Values estimated by a neural network for possibly hypothetical materials (not first-principles results):

At the ML-r²SCAN level, one calcium and one chromium atom with their lattice sites swapped in Ca2CrTe3 (P-1, triclinic) (charge: 0) shows an energy to exchange two nearby atoms of 0.77 eV.